BiPSe3 (R3c) by ML-HSE06 → ε_∞ 10.8
Cs2Ga2O(PO4)2 (P-1) by ML-r2SCAN → ε_∞ 2.50
Cs6Cl5F (C2/m) by ML-HSE06 → ε_∞ 2.36
BaFe2S3 (Immm) by ML-HSE06 → ε_∞ 7.31
C10H15CaNO9P2 (P-1) by ML-HSE06 → ε_∞ 2.65
Rb6TeO6 (P-3) by ML-HSE06 → ε_∞ 2.80
Ba3TlZn3Bi2F21 (R3) by ML-r2SCAN and r2SCAN+rVV10 → ε_∞ 2.80
Am3Hf2GaO10 (Cmc21) by ML-r2SCAN → ε_∞ 4.86
MgBe2CdTe4 (P1) by ML-r2SCAN → ε_∞ (r2SCAN) 6.66
Li2MgHfO4 (I-4) by ML-PBE0 → ε_∞ 2.89
pyrochlore erbium ruthenate by ML-PBEsol+U → ε_∞ 7.24
Sr2Y2Se5 (Pnma) by ML-r2SCAN → ε_∞ (r2SCAN) 5.83